Learned estimates of DFT results (not simulated directly).

When a dilute W solute in Nb (Im-3m) is calculated with ML-DFT-r2SCAN, the ΔH_sol (elemental solute reference) is -0.05 eV.